# Predictions of a model fitted to DFT for materials that may not exist (not calculations)

Bi8Ga2Ir (C2/m); ML-r2SCAN; interband ε2 at 1.25 eV 46.5
AgSr2Zn (P21/m); ML-r2SCAN; interband ε2 at 1.25 eV 18.2
Ca4Sb3P7Rh12 (P4/nmm); ML-r2SCAN; interband ε2 at 1.25 eV 25.6
O3Ru3Ga2C (P-62m); ML-r2SCAN; interband ε2 at 1.25 eV 15.7
CoLa2MgTe (P4/mmm); ML-r2SCAN+rVV10; interband ε2 at 1.25 eV 14.5
ScSi6Zn2 (P6/mmm); ML-r2SCAN; interband ε2 at 1.25 eV 38.9
ordered Si0.4Ge0.6 (P-31m); ML-r2SCAN+rVV10; interband ε2 at 1.25 eV 5.13
Au10Cu14TaZn2Zr (P-6m2); ML-r2SCAN; interband ε2 at 1.25 eV 39.0
AuSc2Si (Amm2); ML-r2SCAN; interband ε2 at 1.25 eV 23.0
Nb4GeP3 (P63/mmc); ML-r2SCAN; interband ε2 at 1.25 eV 33.3
RhRuSi2Y2 (Pmc21); ML-r2SCAN; interband ε2 at 1.25 eV 24.0
IrNi2S2Se2 (Fmmm); ML-r2SCAN; interband ε2 at 1.25 eV 18.7
BaLa2PtSr (P4/mmm); ML-r2SCAN; interband ε2 at 1.25 eV 22.0
CaInSe2 (Iba2); ML-r2SCAN+rVV10; interband ε2 at 1.25 eV 1.83
Au5MgZr4 (P4/mmm); ML-r2SCAN; interband ε2 at 1.25 eV 17.2
AgGa3Zr2 (Cm); ML-r2SCAN; interband ε2 at 1.25 eV 24.8
Ca6ZnIn5 (Cmmm); ML-r2SCAN; interband ε2 at 1.25 eV 13.7
Ba3Fe11 (Immm); ML-r2SCAN; interband ε2 at 1.25 eV 22.4
AuBiSc (P4/nmm); ML-r2SCAN; interband ε2 at 1.25 eV 27.6
Ba21FeGa5In39 (Cmcm); ML-r2SCAN; interband ε2 at 1.25 eV 30.9
BaAuF6 (R-3m); ML-r2SCAN; interband ε2 at 1.25 eV 0.196
NiPdAg4 (P-3m1); ML-r2SCAN; interband ε2 at 1.25 eV 20.5
RuSc3Ti (C2/m); ML-r2SCAN; interband ε2 at 1.25 eV 28.3
Tb2Pm2Pb (P4/mbm); ML-r2SCAN; interband ε2 at 1.25 eV 25.7